Estimates, from a fitted model

# ML-estimated melting temperature T_m [kelvin]; ML-estimated thermal conductivity λ [W/m·K]
Cs3HoFe2SeCl10 is 822, 0.64
CsSnBiBr6 is 675, 0.347
Rh2CoAs [I4/mmm] is 1430, 23.7
Ca3Ga is 1043, 7.0
cesium strontium chloride is 1095, 1.05
Eu3Sc3Te2O13 is 1786, 2.46
Cu4V2WO12 is 1271, 2.01
Rb1.7Cs0.3TeBr6 is 951, 0.426
Ba2Si3I2Br12Cl2 is 570, 0.401
SrO3 is 1082, 1.72
Ag0.279Cu0.021VS2 is 1335, 1.48
CClP is 324, 4.07
BiH3 [Pnma] is 324, 3.72
K0.17Cs0.83Cl is 883, 0.65
Ca0.8Sr0.2F2 [Fm-3m] is 1554, 4.45
RuS1.764O0.196 is 1715, 12.3
K3BiBr6 is 771, 0.424
ScHgRh is 1409, 26.8
SnMg is 782, 61
AlCu2 is 1187, 123
VCl5 is 319, 1.28
Hf11Rh4 is 1793, 2.54
Ce2Co12Sb7 is 1435, 2.42
CaIn3 is 981, 53
fluorine is 78.0, 2.33
GaIrBr6 is 591, 0.95
LaCo is 1107, 9.7
BrOF3 is 238, 1.08
Ge2H2O3 is 503, 2.15
GaBPd [F-43m] is 1159, 31.6
Ce2Ni17 is 1546, 25.9
Ga3F7 [Pna21] is 719, 2.95